Estimated by a model fitted to DFT

Compound  Case  Functional  Remark  (0/+1) donor level above the valence band [eV]
ferroelectric orthorhombic hafnium dioxide  pair made of Mg substituting for Hf and Sn substituting for Hf  ML-estimated HSE  shallow levels aren't counted  0.77